Estimates from a network trained on simulations for real and hypothetical materials

monoclinic Cs3SmP2Se8 (No. 4) by ML-HSE → double refraction 0.147
rhombohedral CdInSbTe (No. 160) by ML-HSEsol, of the electrons alone, at long wavelengths → double refraction 0.098
rhombohedral FeMo2O6 (No. 146) by ML-HSE → double refraction 0.243
tetragonal Ag2InAlSe4 (No. 82) by ML-HSE → double refraction 0.024